Surrogate-model predictions

P-6m2 WC(11-20) on Cmc21 Si2N2O(100) / ML-predicted r2SCAN+rVV10 (remark: this method failed a lab check: work of separation) / interface separation energy: 3.2 J/m^2
bcc Nb(100)/scheelite CaWO$_{4}$(001) junction / ML-predicted r2SCAN+rVV10 (remark: this method failed a lab check: work of separation) / interface separation energy: 1.9 J/m^2